Surrogate-model predictions

With ML-r²SCAN+rVV10, we obtain for Fddd titanium digermanide (010) grown on Cmce gallium(100) an interface separation energy of 1.68 J/m². Calculations on Pbam Ru5Si3(010) grown on R-3m RbLuSe2(0001) with ML-r²SCAN+rVV10 (remark: this method failed a lab check: work of separation) yield an interface separation energy of 0.51 J/m². Calculations on Pbcn ditungsten carbide (010) grown on P6_3/mcm Ta5N6(0001) with ML-r²SCAN+rVV10 yield an interface separation energy of 3.32 J/m². With ML-r²SCAN+rVV10, we obtain for I-42d CuPN2(100) grown on P-42_1m barium tritelluride (100) an interface separation energy of 1.11 J/m².